Machine-learning estimates, not calculations

crystal; functional; remark; ideal work of separation [J m⁻²]
film of BaTe (100) on SiS₂ (010); ML-r²SCAN+rVV10; -; 0.19
film of TiCoSb (100) on Ba₃TiS₅ (001); ML-r²SCAN+rVV10; -; 1.2
film of Lu (0001) on FeAl₃Si₂ (001); ML-r²SCAN+rVV10; -; 3.25
Pm-3m RuAl(110) on C2/c Ta6S(100); ML-r²SCAN+rVV10; -; 4.03
film of TiTc (111) on HfB₂ (101̄1); ML-r²SCAN+rVV10; -; 4.58
film of HfN (100) on AgAlTe₂ (103); ML-r²SCAN+rVV10; this method failed a lab check: work of separation; 1.28
Fm-3m PbTe(110) on Pnma LaInO3(100); ML-r²SCAN+rVV10; -; 0.62
Ir (111) coating on NbSi₂ (112̄1); ML-r²SCAN+rVV10; this method has passed no lab check, and failed one on pairs that react; 5
film of AgCuS (001) on BaCu₂O₂ (112); ML-r²SCAN+rVV10; -; 1.29
film of Y₂C₃ (100) on BaZrO₃ (100); ML-r²SCAN+rVV10; this method failed a lab check: work of separation; 1.74
film of Sn (101) on Cu₂SnTe₃ (010); ML-r²SCAN+rVV10; -; 0.56
film of ZrB₂ (101̄1) on LaS (100); ML-r²SCAN+rVV10; -; 1.67
Ta (110) coating on PbWO₄ (101); ML-r²SCAN+rVV10; this method failed a lab check: a work of adhesion's change between two substrates; 1.15
film of RbO (011) on CaMgC₂O₆ (101̄1); ML-r²SCAN+rVV10; -; 0.64
film of Ti₅Si₃ (101̄0) on KLaO₂ (101̄4); ML-r²SCAN+rVV10; this method failed a lab check: work of separation; 1.25
Fm-3m Ir(100) on Pm-3m Ni3Si(111); ML-r²SCAN+rVV10; -; 5.02
film of LaRh₂ (111) on MoP (0001); ML-r²SCAN+rVV10; -; 3.57
film of Li₂CeP₂ (0001) on ferroelectric orthorhombic HfO₂ (100); ML-r²SCAN+rVV10; -; 0.98
P4/mmm MnPt(110) on R-3c Al2O3(0001); ML-r²SCAN+rVV10; this method failed a lab check: work of separation; 1.7
P63mc MoN(10-10) on Fm-3m NdS(100); ML-r²SCAN+rVV10; -; 2.18
film of ScAl₃ (110) on Ta₃B₂ (100); ML-r²SCAN+rVV10; -; 3.56
film of FeAl₆ (001) on RuB₂ (100); ML-r²SCAN+rVV10; -; 3.4
film of V₃B₄ (001) on HoRh (100); ML-r²SCAN+rVV10; -; 4.64
film of YNi₂ (110) on InSe (0001) [P6̄m2]; ML-r²SCAN+rVV10; this method failed a lab check: work of separation; 1.43